Estimated by a model fitted to DFT

[ML-estimated r²SCAN+rVV10] V3B2(110) [P4/mbm]/Cs2HgO2(001) [I4/mmm] stack (remark: this method failed a lab check: work of separation): work of separation = 0.6 J/m²
[ML-estimated r²SCAN+rVV10] SiC(110) [F-43m]/CaNb2O4(010) [Pbcm] stack: work of separation = 1.3 J/m²
[ML-estimated r²SCAN+rVV10] V3B2(100) [P4/mbm]/MoO2(10-1) [P21/c] stack: work of separation = 3.3 J/m²
[ML-estimated r²SCAN+rVV10] I4/mmm WSi2(110) on P42/mnm FeGa3(111) (remark: this method failed a lab check: work of separation): work of separation = 2.6 J/m²
[ML-estimated r²SCAN+rVV10] Zr2Ni(110) [I4/mcm]/SrF2(111) [Fm-3m] stack (remark: this method failed a lab check: work of separation): work of separation = 0.9 J/m²
[ML-estimated r²SCAN+rVV10] Ti5Si3(10-10) [P63/mcm]/Nb(110) [Im-3m] stack: work of separation = 4.2 J/m²
[ML-estimated r²SCAN+rVV10] InTe(110) [Fm-3m]/Ba3P4(100) [Fdd2] stack (remark: this method failed a lab check: work of separation): work of separation = 0.9 J/m²
[ML-estimated r²SCAN+rVV10] P42/mnm CoGa3(100) on Pm-3m ErMg(110): work of separation = 2.8 J/m²
[ML-estimated r²SCAN+rVV10] I4/m Zr5Te4(110) on P4/mmm CoPt(100): work of separation = 2.5 J/m²
[ML-estimated r²SCAN+rVV10] Ag3PO4(110) [P-43n]/SiC(110) [F-43m] stack: work of separation = 2.6 J/m²
[ML-estimated r²SCAN+rVV10] BiTaO4(010) [Pnna]/Sr2PdO3(001) [Immm] stack: work of separation = 0.5 J/m²
[ML-estimated r²SCAN+rVV10] interface between Rh(001) and ReO3(110) (rhenium trioxide structure) (remark: this method has passed no lab check, and failed one on pairs that react): work of separation = 1.4 J/m²
[ML-estimated r²SCAN+rVV10] NaF(100) [Fm-3m]/Cu2CdSiTe4(001) [I-42m] stack: work of separation = 0.3 J/m²
[ML-estimated r²SCAN+rVV10] Tb2O2Te(103) [I4/mmm]/Li2PdO2(011) [Immm] stack: work of separation = 1 J/m²
[ML-estimated r²SCAN+rVV10] SrZrO3(010) [Pnma]/SrHfO3(010) [Pnma] stack: work of separation = 3 J/m²
[ML-estimated r²SCAN+rVV10] interface between Cr(110) and B2O3(01−11) (trigonal boria structure) (remark: this method failed a lab check: a work of adhesion's change between two substrates): work of separation = 1.1 J/m²
[ML-estimated r²SCAN+rVV10] Cr(110) on PtSi(011) (MnP structure) (remark: this method has passed no lab check, and failed one on pairs that react): work of separation = 3.2 J/m²
[ML-estimated r²SCAN+rVV10] NiS(02-21) [R3m]/MoSe2(0001) [P63/mmc] stack (remark: this method failed a lab check: work of separation): work of separation = 0.4 J/m²
[ML-estimated r²SCAN+rVV10] Fd-3m C(110) on Immm Rb2PtS2(011): work of separation = 0.6 J/m²
[ML-estimated r²SCAN+rVV10] TaS2(0001) [P63/mmc]/MgAl2O4(111) [Fd-3m] stack (remark: this method failed a lab check: work of separation): work of separation = 1.1 J/m²
[ML-estimated r²SCAN+rVV10] KNdS2(10-11) [R-3m]/NaCl(100) [Fm-3m] stack: work of separation = 0.3 J/m²
[ML-estimated r²SCAN+rVV10] W2C(111) [Pbcn]/BeF2(10-10) [P3121] stack (remark: this method failed a lab check: work of separation): work of separation = 1.1 J/m²
[ML-estimated r²SCAN+rVV10] YGe(010) [Cmcm]/CoSi2(111) [Fm-3m] stack: work of separation = 2.4 J/m²
[ML-estimated r²SCAN+rVV10] ZrS(001) [P4/nmm]/YSb(100) [Fm-3m] stack: work of separation = 0.5 J/m²
[ML-estimated r²SCAN+rVV10] Nb5B6(010) [Cmmm]/Ti2GaC(10-10) [P63/mmc] stack: work of separation = 4.1 J/m²
[ML-estimated r²SCAN+rVV10] BeTe(111)A [F-43m]/Mg2Si(111) [Fm-3m] stack: work of separation = 0.9 J/m²
[ML-estimated r²SCAN+rVV10] ScB2(11-20) [P6/mmm]/LaCuO3(01-12) [R-3c] stack: work of separation = 6.5 J/m²
[ML-estimated r²SCAN+rVV10] HfRu(111) [Pm-3m]/Nb(111) [Im-3m] stack: work of separation = 6.3 J/m²
[ML-estimated r²SCAN+rVV10] In(110) [I4/mmm]/CuInS2(110) [I-42d] stack (remark: this method failed a lab check: work of separation): work of separation = 0.8 J/m²
[ML-estimated r²SCAN+rVV10] interface between Ca(111) and ScN(001) (rock salt structure) (remark: this method failed its lab check): work of separation = 1 J/m²
[ML-estimated r²SCAN+rVV10] P63/mmc Be(0001) on Fd-3m Pd13Te3(111): work of separation = 3.5 J/m²
[ML-estimated r²SCAN+rVV10] TiSi(001) [Pnma]/Tc(0001) [P63/mmc] stack: work of separation = 4.3 J/m²